Calculated results with some random noise added

ferroelectric orthorhombic hafnia, F<sub>O</sub>–Al<sub>Hf</sub> complex by approximate HSE06 → (0/−2) defect level above the top of the valence band 5.09 eV